Values estimated by a neural network for known or invented materials.

| formula | symmetry | theory | remark | result |
|---|---|---|---|---|
| YNi3B2 | P6/mmm | ML-r2SCAN | - | estimated energy gap 0.00 eV |
| triclinic Cu3ZnFe8S16 (copper zinc iron sulfide) | P1 | ML-r2SCAN+U | - | bulk modulus B 65 GPa |
| Cr3C(010)/GaS(0001) junction | - | ML-r2SCAN+rVV10 | this method failed a lab check | work of separation 1.87 J m⁻² |
| amorphous Zr51Ta27La22 oxide | - | ML-r2SCAN with HSE06's shift | a learned potential made the glass; this method failed a lab check | estimated optical gap E_opt from Tauc extrapolation 5.00 eV |